Pd12Ge3Sb (space group P4/mmm) by ML-r2SCAN meta-GGA → intensity reflection coefficient at 550 nm 67.2 %
LiGe4Rh8S3 (space group P-4m2) by ML-r2SCAN meta-GGA → intensity reflection coefficient at 550 nm 50.6 %
Mg3Pd8Bi (space group R3m) by ML-r2SCAN meta-GGA → intensity reflection coefficient at 550 nm 61.4 %
Cd4LaAs3 (space group Imm2) by ML-r2SCAN meta-GGA → intensity reflection coefficient at 550 nm 42.8 %
Mo2PtGa3 (space group Cm) by ML-r2SCAN meta-GGA → intensity reflection coefficient at 550 nm 51.4 %
La2RuAuIn (space group P2_1/m) by ML-r2SCAN meta-GGA → intensity reflection coefficient at 550 nm 54.9 %
HfMgMo (space group I4mm) by ML-r2SCAN meta-GGA → intensity reflection coefficient at 550 nm 51.9 %
Ca2YIn3 (space group P4/mmm) by ML-r2SCAN meta-GGA → intensity reflection coefficient at 550 nm 61.2 %
MgRu2Si2 (space group P4/mbm) by ML-r2SCAN meta-GGA → intensity reflection coefficient at 550 nm 45.5 %
HfTi2InPd (space group P4/mmm) by ML-r2SCAN meta-GGA → intensity reflection coefficient at 550 nm 54.1 %
Sc3Pd2Cd (space group P4/mmm) by ML-r2SCAN meta-GGA → intensity reflection coefficient at 550 nm 41.6 %
MnIr4 (space group Immm) by ML-r2SCAN meta-GGA → intensity reflection coefficient at 550 nm 69.8 %
Nb2AuN (space group Cmcm) by ML-r²SCAN+rVV10 → intensity reflection coefficient at 550 nm 56.4 %
Zn13Ga3 (space group Amm2) by ML-r2SCAN meta-GGA → intensity reflection coefficient at 550 nm 78.6 %
Pd2Rh4CuGe3 (space group P-4m2) by ML-r2SCAN meta-GGA → intensity reflection coefficient at 550 nm 54.0 %
Ho3Co13N2 (space group P6/mmm) by ML-r2SCAN meta-GGA → intensity reflection coefficient at 550 nm 56.1 %